Values estimated by a neural network for real and hypothetical materials (not first-principles results):

The (30-31) surface of V4GaSnN2 (P-6m2) was studied in ML-r2SCAN, where its work function equals 3.90 eV. A (0001)-oriented surface of tuite (Ca₃(PO₄)₂) was studied in ML-r2SCAN+rVV10, where its valence band maximum below the vacuum level equals 4.85 eV. The neutral oxygen vacancy in barium titanium oxide (Ba₂Ti₃O₈) (No. 12) (O-rich) was studied in ML-r2SCAN, where its defect formation enthalpy ΔHf equals 5.59 eV. Ca5Y2O8 (P-1) was studied in ML-r2SCAN, where its bulk elastic modulus equals 117 GPa. Within ML-r2SCAN, a (0001)-oriented surface of hafnium iron silicide (HfFeSi₃) (No. 194) is found to have a r2SCAN-calculated hydrogen adsorption energy ΔE_H of -0.63 eV. Within ML-r2SCAN with hybrid band edges, amorphous Hf0.8Nb0.2O2.1 on Si (remark: a learned potential made the glass; this method failed a lab check) is found to have a conduction-edge offset (Hf₀.₈Nb₀.₂O₂.₁ minus Si) of 0.86 eV. Within ML-r2SCAN, the neutral thallium vacancy in Cs₅Tl₉ intermetallic (No. 189) (Tl-rich) is found to have a defect formation enthalpy ΔHf of 0.44 eV. Within ML-r2SCAN, yttrium thulium sulfide (YTm₂S₄) (No. 63) is found to have a bulk elastic modulus of 86 GPa. calcium silver tantalum oxide (Ca₂Ag₃TaO₆) (No. 12) was studied in ML-r2SCAN, where its effective hole mass equals 1.96 mₑ. monolayer ZrS2 on Ir(110) was studied in ML-r2SCAN+rVV10, where its unrelaxed work of separation W_sep equals 2.36 J m-2. a-Se₇₁Te₂₄As₅ was studied in ML-r2SCAN+rVV10 (remark: a learned potential made the glass), where its ΔE_form equals 0.10 eV atom⁻¹. Within ML-HSE06, thallium lithium zirconium telluride (Tl₂Li₂ZrTe₄) (No. 21) is found to have a heat of formation of -0.84 eV atom⁻¹.